Estimated by a model fitted to DFT

| Crystal | Method | Remark | Ideal work of separation [J/m²] |
|---|---|---|---|
| CuAu (110)/Mg3Sb2 (10-11) | ML-r2SCAN+rVV10 | this method failed a lab check: work of separation | 1.4 |
| hexagonal La (0001)/Sr (10-11) | ML-r2SCAN+rVV10 | - | 1.2 |
| Ni3Si (110)/AlPO4 (0001) | ML-r2SCAN+rVV10 | this method failed a lab check: work of separation | 2 |
| Ti2GaN (0001)/CoB (001) | ML-r2SCAN+rVV10 | - | 6.4 |
| TbHg (110)/Tm (0001) | ML-r2SCAN+rVV10 | - | 2.4 |
| CaCN2 (11-20)/ZnSiN2 (100) | ML-r2SCAN+rVV10 | - | 1.4 |
| Pt3Si (11-1)/MgB9N (0001) | ML-r2SCAN+rVV10 | this method failed a lab check: work of separation | 3.9 |
| PdSi (101)/TiW (110) [bcc (110)] | ML-r2SCAN+rVV10 | - | 3.6 |
| Ir (111)/Sr3SiO (010) | ML-r2SCAN+rVV10 | this method failed a lab check: work of separation | 2.1 |
| VN (100)/LaLuO3 (001) | ML-r2SCAN+rVV10 | this method failed a lab check: work of separation | 1.4 |
| C54-structured TiSi2 (001)/Ga (010) interface | ML-r2SCAN+rVV10 | this method has passed no lab check, and failed one on pairs that react | 2.1 |
| rock salt-structured TaN (110)/Al3Sc (111) interface | ML-r2SCAN+rVV10 | this method has passed no lab check, and failed one on pairs that react | 3.3 |
| Cmce CoGe2(110) on I-42d CuAlSe2(110) | ML-r2SCAN+rVV10 | this method failed a lab check: work of separation | 1.1 |
| Zr2InN (0001)/SrCuAs (10-10) | ML-r2SCAN+rVV10 | this method failed a lab check: work of separation | 2 |
| B-terminated AlB2 (0001)/Au (111) interface | ML-r2SCAN+rVV10 | this method has passed no lab check, and failed one on pairs that react | 2.1 |
| Pd4Se (001)/HgIn (10-14) | ML-r2SCAN+rVV10 | - | 3 |
| PbSe (111)/K2O (111) | ML-r2SCAN+rVV10 | - | 0.9 |
| TiRe (100)/MnO2 (100) | ML-r2SCAN+rVV10 | this method failed a lab check: work of separation | 4.4 |
| P213 PdGa(111) on Fm-3m SrF2(111) | ML-r2SCAN+rVV10 | this method failed a lab check: work of separation | 0.6 |
| Mo2C (010)/MoSi2 (001) | ML-r2SCAN+rVV10 | - | 4.1 |
| Cu3Au (100)/Mo (111) | ML-r2SCAN+rVV10 | - | 3.9 |
| Ag2F (10-10)/TaNi2 (110) | ML-r2SCAN+rVV10 | - | 2.7 |
| Sc2C (0001)/AlSb (111)A | ML-r2SCAN+rVV10 | this method failed a lab check: work of separation | 2 |
| P63/mmc Zr(0001) on P-42m AgIn5Se8(001) | ML-r2SCAN+rVV10 | this method failed a lab check: work of separation | 2.7 |